Estimated by a model fitted to DFT

P-31m CaSb2O6(10-12) on P4/nmm WO3(001) by ML-r²SCAN+rVV10 => work of separation 0.7 J/m2
monoclinic Ni5Ge3(110)/hexagonal Zr(10-10) stack by ML-r²SCAN+rVV10 => work of separation 4.26 J/m2
tetragonal Hf3Ge2(111)/hexagonal Be(0001) stack by ML-r²SCAN+rVV10 => work of separation 3.04 J/m2
orthorhombic Ti6Ge5(010)/cubic Nb3Ge(100) stack by ML-r²SCAN+rVV10 => work of separation 3.98 J/m2
tetragonal WB(001)/tetragonal NbTe4(100) stack by ML-r²SCAN+rVV10 => work of separation 1.1 J/m2
tetragonal Ti2N(111)/tetragonal Nb5Se4(110) stack by ML-r²SCAN+rVV10 => work of separation 2.46 J/m2
Fd-3m ZrW2(111) on P4/mmm TaRu(110) by ML-r²SCAN+rVV10 => work of separation 5.77 J/m2
D022 NbGa3(001)/tetragonal NbPd3(001) stack by ML-r²SCAN+rVV10 => work of separation 4.89 J/m2
Au(001) on top of ZrC(001) by ML-r²SCAN+rVV10 (remark: this method has passed no lab check, and failed one on pairs that react) => work of separation 2.11 J/m2
CsCl-type LiTl(111)/orthorhombic SiSe2(010) stack by ML-r²SCAN+rVV10 (remark: this method failed a lab check: work of separation) => work of separation 0.51 J/m2
R-3m MoB2(10-14) on Fm-3m Ca(100) by ML-r²SCAN+rVV10 => work of separation 2.31 J/m2
orthorhombic Ag3Sn(100)/α-BiTaO4(100) stack by ML-r²SCAN+rVV10 (remark: this method failed a lab check: work of separation) => work of separation 0.96 J/m2
hexagonal LaSeF(0001)/hexagonal CaAgAs(10-10) stack by ML-r²SCAN+rVV10 => work of separation 1.8 J/m2
CuAu(101) on Li2SiO3(100) (lithium metasilicate structure) by ML-r²SCAN+rVV10 (remark: this method failed a lab check: a work of adhesion's change between two substrates) => work of separation 0.49 J/m2
fcc Rh(111)/A15 Nb3Te(111) stack by ML-r²SCAN+rVV10 => work of separation 4.93 J/m2
orthorhombic ZrPtGe(001)/tetragonal CoPt(100) stack by ML-r²SCAN+rVV10 => work of separation 3.97 J/m2